# A fitted model's guesses for materials that may not exist

Q: What does ML-r2SCAN+U give for BiSb$_4$RuO$_{10}$ (R3m)?
A: The Poisson's ratio (μ) is 0.283.

Task: estimate the ML-r2SCAN+rVV10 result for ScSeI (Pnma).
Answer: Poisson's ratio (μ) 0.230

Task: estimate the ML-r²SCAN result for Pd$_5$Ga$_4$Ni (P4/mmm).
Answer: Poisson's ratio (μ) 0.400

Q: What does ML-r2SCAN+rVV10 give for La8As3P3N (R-3m)?
A: The Poisson's ratio (μ) is 0.256.